ML-r²SCAN+U gives Sr2MnVO6 (space group P21/c) a vibrational free energy F_vib at T = 298 K of 30 meV atom⁻¹.
ML-r2SCAN predicts that TbMoO4F (space group P21/c) has a vibrational free energy F_vib at T = 298 K of 34 meV atom⁻¹.
ML-r²SCAN+rVV10 gives InSbTeS2 (space group Pm) a vibrational free energy F_vib at T = 298 K of -40 meV atom⁻¹.
ML-r2SCAN gives Ag2BaO2 (space group C2/c) a vibrational free energy F_vib at T = 298 K of -25 meV atom⁻¹.
ML-r2SCAN gives TiAu4Al5 (space group P4/mmm) a vibrational free energy F_vib at T = 298 K of -27 meV atom⁻¹.
ML-r2SCAN gives ZnBeTi2N4 (space group I-4) a vibrational free energy F_vib at T = 298 K of 65 meV atom⁻¹.
ML-r2SCAN predicts that SrZnCr2O8 (space group R-3) has a vibrational free energy F_vib at T = 298 K of 39 meV atom⁻¹.
ML-r²SCAN+rVV10 predicts that LaCuTe (space group F-43m) has a vibrational free energy F_vib at T = 298 K of -61 meV atom⁻¹.
ML-r²SCAN+U predicts that LaBiCa2O6 (space group R3) has a vibrational free energy F_vib at T = 298 K of 22 meV atom⁻¹.
ML-r2SCAN gives La3Ga5HfO14 (space group P321) a vibrational free energy F_vib at T = 298 K of 32 meV atom⁻¹.
ML-r2SCAN gives FeZnP4 (space group P2/m) a vibrational free energy F_vib at T = 298 K of 25 meV atom⁻¹.
ML-r2SCAN gives C6H6O2S (space group P21/c) a vibrational free energy F_vib at T = 298 K of 183 meV atom⁻¹.
ML-r2SCAN predicts that Ra4CaCdPt10 (space group P21/m) has a vibrational free energy F_vib at T = 298 K of -70 meV atom⁻¹.
ML-r²SCAN+U predicts that BiMg2InO6 (space group R3) has a vibrational free energy F_vib at T = 298 K of 43 meV atom⁻¹.
ML-r²SCAN+rVV10 gives CuCd2GaTe4 (space group I-42m) a vibrational free energy F_vib at T = 298 K of -56 meV atom⁻¹.
ML-r2SCAN gives ordered Hf0.2Ti0.8 (space group Cm) a vibrational free energy F_vib at T = 298 K of -17 meV atom⁻¹.
ML-r²SCAN+U+rVV10 predicts that Fe4Ge6Mo3W2F40 (space group P-1) has a vibrational free energy F_vib at T = 298 K of 7 meV atom⁻¹.
ML-r²SCAN+rVV10 gives CuTc2F12 (space group P-1) a vibrational free energy F_vib at T = 298 K of 20 meV atom⁻¹.
ML-r²SCAN+U predicts that V4SnO9 (space group P21/m) has a vibrational free energy F_vib at T = 298 K of 49 meV atom⁻¹.
ML-r2SCAN gives Ca2LaNbO6 (space group Pc) a vibrational free energy F_vib at T = 298 K of 27 meV atom⁻¹.
ML-r2SCAN predicts that KYbO2 (space group R-3m) has a vibrational free energy F_vib at T = 298 K of 9 meV atom⁻¹.
ML-r2SCAN gives CaY2BiSe3O13 (space group Cmmm) a vibrational free energy F_vib at T = 298 K of 31 meV atom⁻¹.
ML-r2SCAN predicts that FeSn3 (space group P42/mnm) has a vibrational free energy F_vib at T = 298 K of -47 meV atom⁻¹.
ML-r²SCAN+U gives BaPr2NiO5 (space group Immm) a vibrational free energy F_vib at T = 298 K of 8 meV atom⁻¹.